Q: What does ML-r²SCAN give for Fe4MgCo3 [R-3m]?
A: The mean sound speed is 3.87 km/s.